Rough figures, taken from calculations and perturbed at random.

We report the approximate r2SCAN migration energy (Em) for three-dimensional transport for interstitial F diffusion in cobalt (#194, hcp) as 0.26 eV.
Going by approximate HSE06, the migration energy (Em) parallel to [0 0 1] for diffusion of Hf-site Ta via Hf vacancies in hafnia (#14, monoclinic, -3 charge state) should be 3.34 eV.
The approximate r2SCAN result for the ΔEm for migration in the (0 0 1) plane of O migration by the vacancy mechanism in SiC (P63mc, 4H, on C's site, paired with a vacancy of C, charge +2) is 4.33 eV.
The predicted ΔEm for migration in the (0 0 1) plane for Fe migration by the interstitial mechanism in InGaAs2 (P-4m2, ordered zinc-blende, charge +2, unpaired electrons: 4) (remark: The search reached its limit of time before it had tried every likely hop, so a lower path is likelier than usual), using approximate r2SCAN, is 0.33 eV.
Approximate r2SCAN | diffusion of Sn-site Y via Sn vacancies in stannic oxide (#136, rutile, -5 charge state) (remark: r2SCAN's barrier changed by -0.40 eV from the smaller supercell to the larger, so it may not be converged in the cell's size; The guest and the vacancy have formal charges of one sign, so they may repel, and be kept together only by the definition) | migration energy (Em) for three-dimensional transport | about 2.43 eV
The table lists the approximate HSE06 migration energy (Em) for three-dimensional transport for La migration by the interstitial mechanism in CaF2 (Fm-3m, fluorite-type, charge +3) as 3.26 eV.
With exchange and correlation described by approximate HSE06, the migration energy (Em) for three-dimensional transport for interstitial Ru diffusion in yttria (#206, bixbyite, +1 charge state, unpaired electrons: 1) (remark: If the spin changes on the way, to 3 unpaired electrons, the barrier in r2SCAN could be as low as 2.10 eV; If the spin changes on the way, to 3 unpaired electrons, the barrier in HSE06 could be as low as 2.14 eV) is 2.12 eV.
The migration energy (Em) parallel to [0 0 1] obtained with approximate r2SCAN for interstitial Cr diffusion in aluminum oxide (#167, corundum, +3 charge state, unpaired electrons: 3) (remark: 1 of the search's elastic bands or relaxations gave no result, which could hide a lower path) is 3.8 eV.
This section concerns Cu migration by the interstitial mechanism in SiGe (F-43m, ordered zinc-blende, charge +1) (remark: The lowest form's or the saddle's largest moves, in the smaller cell and then in HSE06, add up to over 0.8 Å, so HSE06's value is less sure), whose migration energy (Em) for three-dimensional transport in approximate r2SCAN is about 0.09 eV.
Approximate HSE06 puts the migration energy (Em) for three-dimensional transport for interstitial In diffusion in LAO (#167, rhombohedral, +3 charge state) (remark: The lowest form distorts the whole of the smaller supercell, so paths through it had only the larger one's lighter search) at about 1.44 eV.
The approximate HSE06 data give the ΔEm for migration in the (0 0 1) plane for Ar migration by the interstitial mechanism in SnO (P4/nmm, tetragonal, charge 0) (remark: The lowest form's or the saddle's largest moves, in the smaller cell and then in HSE06, add up to over 0.8 Å, so HSE06's value is less sure) as 0.08 eV.
Note that the approximate r2SCAN migration energy (Em) parallel to [0 0 1] for interstitial Pt diffusion in silicon dioxide (#154, α-quartz, neutral) is 0.66 eV.
What does approximate HSE06 give for the migration energy (Em) for three-dimensional transport of interstitial Ca diffusion in yttrium aluminum garnet (#230, garnet, +2 charge state)? 0.8 eV.
Estimated migration energy (Em) parallel to [0 0 1] for interstitial B diffusion in hafnia (#14, monoclinic, +3 charge state) (approximate r2SCAN): about 0.5 eV.
System: interstitial Cr diffusion in zinc(II) selenide (#216, zinc-blende, +2 charge state, unpaired electrons: 4); functional: approximate HSE06; migration energy (Em) for three-dimensional transport: about 0.4 eV.
The migration energy (Em) for three-dimensional transport obtained with approximate r2SCAN for diffusion of Zr-site Co via Zr vacancies in zirconium mononitride (#225, rock-salt) (remark: The lowest form has the vacancy as far from the guest as the definition allows, so they may repel, and be kept together only by the definition) is 3.31 eV.
Note on interstitial N diffusion in gallium(III) oxide (#12, β-phase, +3 charge state): migration energy (Em) parallel to [0 1 0] with approximate HSE06 is about 0.30 eV.
